monoclinic Sr3Hf2Cd3Sb4O18 in Cm | ML-r²SCAN | ΔEf -2.30 eV per atom
Ga0.6875In0.3125Sb/AlSb0.6875As0.3125 interface, (001) orientation, at the in-plane lattice constant of Cd0.5625Mg0.4375S | ML-HSE06 + spin-orbit coupling (remark: this method failed a lab check) | valence band offset ΔEv (positive if lower in AlAs0.3125Sb0.6875) 0.82 eV
KSbO3/SrGeO3 on PrScO3(001) | an ML model of a dielectric-dependent hybrid + spin-orbit coupling (remark: this method failed a lab check) | conduction band offset ΔEc (positive if lower in KSbO3) 1.11 eV
amorphous Sb33Te25Se42 | ML-r²SCAN+rVV10 (remark: a learned potential made the glass) | formation energy E_f -0.09 eV per atom
Y5Si3(10-10) (P6_3/mcm)/Cr2AlC(0001) (P6_3/mmc) stack, fit 2 | ML-r²SCAN+rVV10 (remark: this method failed a lab check) | work of separation 3.66 J m-2
SrTi2O4 in P21 | ML-HSE | predicted bandgap energy 1.75 eV
cubic Li2ReCl6 in Fm-3m | ML-r²SCAN+rVV10 | hole effective mass mh* 2.32 m₀
Cu2Au3Zn in P4/mmm | ML-r²SCAN | K0 149 GPa